Surrogate-model predictions

Task: estimate the estimated r²SCAN+rVV10 result for CuS(0001) covered by YCo5(10-10).
Answer: work of separation 3.6 J/m^2

Q: What does estimated r²SCAN+rVV10 give for P-6m2 NbN(10-10) on R-3m AgScO2(01-12) (remark: this method failed a lab check: work of separation)?
A: The work of separation is 1 J/m^2.

Task: estimate the estimated r²SCAN+rVV10 result for Rb2PtS2(011) covered by tetragonal MoO2(100) (remark: this method failed a lab check: work of separation).
Answer: work of separation 0.6 J/m^2

Q: What does estimated r²SCAN+rVV10 give for YNbO4(010) covered by SrO(100)?
A: The work of separation is 0.7 J/m^2.

Q: What does estimated r²SCAN+rVV10 give for R-3c Ni3C(01-12) on P-3m1 MgAl2C2(10-11) (remark: this method failed a lab check: work of separation)?
A: The work of separation is 3.3 J/m^2.

Q: What does estimated r²SCAN+rVV10 give for CaF2(111) covered by WSi2(001) (remark: this method failed a lab check: work of separation)?
A: The work of separation is 0.5 J/m^2.

Task: estimate the estimated r²SCAN+rVV10 result for Ir(001) on RhSi(110) (FeSi structure) (remark: this method has passed no lab check, and failed one on pairs that react).
Answer: work of separation 4.4 J/m^2

Q: What does estimated r²SCAN+rVV10 give for RbTbS2(10-11) covered by Rh(111) (remark: this method failed a lab check: work of separation)?
A: The work of separation is 1.2 J/m^2.

Q: What does estimated r²SCAN+rVV10 give for cubic GaN(110) covered by IrO2(101) (remark: this method failed a lab check: work of separation)?
A: The work of separation is 2.5 J/m^2.

Q: What does estimated r²SCAN+rVV10 give for Pm-3m TiRu(111) on P6/mmm YCo5(0001)?
A: The work of separation is 4.3 J/m^2.

Task: estimate the estimated r²SCAN+rVV10 result for rhombohedral LaAlO3(11-20) covered by GaP(110).
Answer: work of separation 1.3 J/m^2

Q: What does estimated r²SCAN+rVV10 give for Na2Te(111) covered by MoP(10-10) (remark: this method failed a lab check: work of separation)?
A: The work of separation is 0.5 J/m^2.